# A fitted model's guesses for materials that may not exist (not first-principles results)

ordered ZnGeAs0.5P1.5 (space group C2), Li_Zn defect by ML-r2SCAN with HSE06 band edges (remark: further charges may be stable) => Ec − ε(0/-1) 1.76 eV
Cd3TeS2 (space group Fdd2), Te_Cd defect by ML-HSE06 (remark: further charges may be stable) => Ec − ε(0/-1) 0.18 eV
emplectite BiCuS2, Va_Cu defect by ML-r2SCAN+rVV10 with HSE06 band edges (remark: further charges may be stable) => Ec − ε(0/-1) 1.30 eV
half-Heusler ZrRhSb, Si_Sb defect by ML-r2SCAN with HSE06 band edges (remark: further charges may be stable) => Ec − ε(0/-1) 1.51 eV
Nb3Sb2Te5 (space group I-43m), N_Te defect by ML-r2SCAN with HSE06 band edges (remark: further charges may be stable) => Ec − ε(0/-1) 0.51 eV
Mg3CdTe4 (space group P-43m), Ni on Mg's site by ML-r2SCAN+rVV10 with HSE06 band edges (remark: further charges may be stable) => Ec − ε(0/-1) 0.97 eV
TmLiSe2 (space group P212121), N on Se's site by ML-r2SCAN with HSE06 band edges (remark: further charges may be stable; 4f levels left out) => Ec − ε(0/-1) 2.44 eV
Zn3TeSe2 (space group Cc), N_Te defect by ML-r2SCAN+rVV10 with HSE06 band edges (remark: further charges may be stable) => Ec − ε(0/-1) 2.21 eV
CaSi(BO3)2 (space group R-3), O vacancy by ML-DD-RSH-CAM (remark: further charges may be stable) => Ec − ε(0/-1) 1.87 eV
SrMg2Bi2 (space group P-3m1), Zr_Bi defect by ML-HSE06 (remark: further charges may be stable) => Ec − ε(0/-1) 0.64 eV
La3ErO6 (space group R-3), Ni on O's site by ML-r2SCAN with HSE06 band edges (remark: further charges may be stable; 4f levels left out) => Ec − ε(0/-1) 1.86 eV
BeSiAsP (space group Cc), Al_Si defect by ML-HSE06 (remark: further charges may be stable) => Ec − ε(0/-1) 1.65 eV
Sr3In2N4 (space group Cm), C_N defect by ML-HSE06 (remark: further charges may be stable) => Ec − ε(0/-1) 0.41 eV
Ca3Al3NbSi2O14 (space group P321), Li on Ca's site by ML-HSE06 (remark: further charges may be stable) => Ec − ε(0/-1) 4.26 eV
Ag2HfTe3 (space group P312), Hf on Te's site by ML-r2SCAN with HSE06 band edges (remark: further charges may be stable) => Ec − ε(0/-1) 0.36 eV
BP (space group P63mc), O_P defect by ML-DD-RSH-CAM (remark: further charges may be stable) => Ec − ε(0/-1) 0.26 eV
K6Si2O7 (space group P21/c), B_Si defect by ML-HSE06 (remark: further charges may be stable) => Ec − ε(0/-1) 3.03 eV
CaHo2S4 (space group Pnma), interstitial Ca by ML-HSE06 (remark: further charges may be stable; 4f levels left out) => Ec − ε(0/-1) 0.01 eV
C6H5K2NaO7 (space group P-1), F_O defect by ML-HSE06 (remark: further charges may be stable) => Ec − ε(0/-1) 2.60 eV
ordered Ga0.75Al0.25P (space group I-42m), Mg_Al defect by ML-r2SCAN with HSE06 band edges (remark: further charges may be stable) => Ec − ε(0/-1) 2.24 eV
Hf3O3N2 (space group Cm), Nb_Hf defect by ML-r2SCAN with HSE06 band edges (remark: further charges may be stable) => Ec − ε(0/-1) 1.01 eV
Sr2Sn (space group Pnma), Al_Sn defect by ML-HSE06 (remark: further charges may be stable) => Ec − ε(0/-1) 0.23 eV
ordered CuGa0.5In0.5SeS (space group C2), Mg_In defect by ML-r2SCAN with HSE06 band edges (remark: further charges may be stable) => Ec − ε(0/-1) 1.19 eV
Ba3P14 (space group P21/c), S_P defect by ML-r2SCAN+rVV10 with HSE06 band edges (remark: further charges may be stable) => Ec − ε(0/-1) 0.71 eV
Ag2ZnGeS4 (space group I-4), Ru_Ge defect by ML-r2SCAN with HSE06 band edges (remark: further charges may be stable) => Ec − ε(0/-1) 0.48 eV
ordered Mg0.8Hg0.2S (space group I4/m), Va_S defect by ML-HSE06 (remark: further charges may be stable) => Ec − ε(0/-1) 0.02 eV
LiBa2ReN4 (space group P21/m), Mo_Re defect by ML-r2SCAN with HSE06 band edges (remark: further charges may be stable) => Ec − ε(0/-1) 1.88 eV
ordered Ba0.25Sr0.75F2 (space group Pm-3m), Li_Sr defect by ML-r2SCAN with HSE06 band edges (remark: further charges may be stable) => Ec − ε(0/-1) 6.74 eV
HgGa4Sb4Te (space group R3m), N_Sb defect by ML-DD-RSH-CAM (remark: further charges may be stable) => Ec − ε(0/-1) 0.04 eV
Ca4LaO(BO3)3 (space group Cm), Mg_La defect by ML-HSE06 (remark: further charges may be stable) => Ec − ε(0/-1) 5.01 eV
AlPS4 (space group P-42c), H_S defect by ML-r2SCAN+rVV10 with HSE06 band edges (remark: further charges may be stable) => Ec − ε(0/-1) 1.80 eV
ordered Sn0.75Ge0.25O2 (space group C222), Ga_Sn defect by ML-r2SCAN with HSE06 band edges (remark: further charges may be stable) => Ec − ε(0/-1) 2.00 eV